Estimates for ideal, clean interfaces

| compound | functional | remark | work of separation [J/m²] |
|---|---|---|---|
| Im-3m V(110) on Imm2 Cu2GeTe3(010) | ML-estimated r2SCAN+rVV10 | - | 2.46 |
| Mo(110) on LaInO3(001) (orthorhombic perovskite structure) | ML-estimated r2SCAN+rVV10 | this method failed a lab check: a work of adhesion's change between two substrates | 2.58 |